ML-r²SCAN with HSE06's shift gives amorphous SiO<sub>2</sub>–CaO–P<sub>2</sub>O<sub>5</sub> (60.5 mol% SiO<sub>2</sub>, 31.4 mol% CaO, 8.1 mol% P<sub>2</sub>O<sub>5</sub>) (remark: a learned potential made the glass; this method failed a lab check) a predicted Tauc bandgap E<sub>g</sub> of 6.94 eV.